Estimated by a model fitted to DFT

surrogate HSE06 gives the Si_O-V_O pair in polar orthorhombic HfO2 (remark: shallow levels aren't counted) a +8/+6 charge-state transition energy above the VBM of 1.57 eV.